ML estimates for real and hypothetical materials

compound, space group, system, functional, remark, result
amorphous Ge13Sb15S52Se20, -, -, ML-DFT-r2SCAN, a learned potential made the glass, low-frequency dielectric constant 10.5
CrB-type ThPt, -, -, ML-PBEsol+SOC, -, resistivity ρ at 300 K 16.2 μΩ·cm
CsGd2Ag3Te5, Cmcm, "paired Cs-on-Gd and Gd-on-Cs antisites, charge: 0", ML-r2SCAN+rVV10, -, defect formation energy E_form of a closely spaced antisite pair 2.07 eV
amorphous Al46Ca24Li23Si7 oxide, -, -, ML-r2SCAN+rVV10, a learned potential made the glass, gravimetric density 2.78 g/cm³
YMgAl4, Immm, -, ML-DFT-r2SCAN, -, intraband plasma frequency 4.83 eV
Ni3Pt13Cu2, Cmmm, -, ML-DFT-r2SCAN, -, intraband plasma frequency 4.72 eV
Li2CdNiWO6, Pc, at 300 K, ML-DFT-r2SCAN, -, lattice contribution to thermal conductivity in the isotopically pure limit 3.7 W/(m K)
RbCaN, P4/nmm, -, ML-r2SCAN and r2SCAN+rVV10, -, static k value 15.8
Si10OIn10, R3m, -, ML-DFT-PBEsol, -, predicted E_g 0.00 eV
TaV(111) slab, Pm-3m, -, ML-DFT-r2SCAN, -, E_vac − E_F 3.87 eV
Zr7O13(TeO3), P1, -, ML-r2SCAN+U+rVV10, -, shear modulus μ 85 GPa
CaCuAl, Pbcm, "paired Cu-on-Al and Al-on-Cu antisites, charge: 0", ML-DFT-r2SCAN, -, defect formation energy E_form of a closely spaced antisite pair 0.63 eV